Surrogate-model predictions for known or invented materials (not first-principles results).

According to ML-r2SCAN, Mo3SB3 (Cmcm) has a reflectance (650 nm) of 60.9 %.